| compound | space group | functional | refractive index |
|---|---|---|---|
| MgCd3Se4 | P-43m | ML-r²SCAN, of the electrons alone, at long wavelengths | 2.4 |
| STiO3 | P1 | ML-DFT-HSE06 | 2.0 |
| Mn₄Cu₇NiGe₄Se₁₆ | Pmc2₁, no. 26 | ML-DFT-r2SCAN | 3.3 |
| WMn₂(P₂O₇)₂ | P1, no. 1 | ML-r²SCAN+U and HSE06 | 1.7 |
| YAgSeTe | P2₁, no. 4 | ML-DFT-HSE06 | 2.9 |
| ZnHfN₂ | P6₃/mmc, no. 194 | ML-DFT-r2SCAN | 2.7 |
| BaGa₂ZnO₅ | I4/mcm, no. 140 | ML-DFT-HSE06 | 1.9 |
| GeO(AsO4) | P212121 | ML-r²SCAN+U and HSE06 | 1.7 |
| Y₃Sc₂Ag₅Ge₅Te₁₅ | P2₁/m, no. 11 | ML-DFT-HSE06 | 3.9 |
| LaYInGaO₆ | P1̄, no. 2 | ML-r²SCANh, of the electrons alone, at long wavelengths | 2.0 |
| Cu₄Si₃Sn₄GeO₂₀ | P1, no. 1 | ML-DFT-HSE06 | 1.8 |
| Hf₃Zn₄N₆O | Cm, no. 8 | ML-DFT-r2SCAN | 2.6 |